All results below come from a machine-learned surrogate that estimates what the named method would give; none is a calculation or measurement. Some random noise has been added.

The ML-predicted r²SCAN number for the best-site segregation energy (interface minus semiconductor interior) of an interstitial platinum atom at the interface that Si(001) forms with a-B0.9Hf0.1O1.55 (remark: an idealized interface; a learned potential made the glass) is about -0.5 eV.
ML-predicted r²SCAN predicts the segregation energy (negative when the best interface site is more stable than a site inside the semiconductor) for substitutional aluminum on the Ge site where Nb3Ge (A15) meets Ge(111) (remark: an idealized interface) to be -0.51 eV.
The value we adopt for the ML-predicted r²SCAN segregation energy (negative when the best interface site is more stable than a site inside the semiconductor) of an extra hafnium atom between lattice sites sitting between the Sc5Si3 film and the Si(111) surface (remark: an idealized interface) is -2.54 eV.
We report the ML-predicted r²SCAN interface segregation energy for an interface between ErSb (rock salt) and Si(110) containing a single germanium atom replacing Si (remark: an idealized interface) as -0.14 eV.
For a single bismuth atom replacing Si at the plane of contact between ZrSi2 and Si(110) (remark: an idealized interface), the interfacial segregation energy (energy at the preferred interface site, taking the semiconductor interior as zero) expected from ML-predicted r²SCAN is about -1.7 eV.
Modelling an interface between NiSi and Ge(111) containing one tantalum atom in an interstitial position (remark: an idealized interface) with ML-predicted r²SCAN, one finds that the segregation energy (energy change on moving the dopant from inside the semiconductor to its most stable interface site) is about -2.70 eV.
The ML-predicted r²SCAN number for the interface segregation energy (lowest-energy interface site minus semiconductor bulk site) of one titanium atom in an interstitial position at the interface of YCu2 on Ge(001) (remark: an idealized interface) is -3.0 eV.
With exchange and correlation described by ML-predicted r²SCAN, the interfacial dopant segregation energy for the sulfur interstitial in the interfacial region of Lu3Si5 (AlB2 type with ordered vacancies)/Si(111) (remark: an idealized interface) is about -2.6 eV.
Estimated dopant segregation energy (positive if the dopant prefers the semiconductor interior to every interface site) for the Ni_i defect at the a-Lu0.8Nb0.2O1.7/Ge(001) interface (remark: an idealized interface; a learned potential made the glass) (ML-predicted r²SCAN): -0.4 eV.
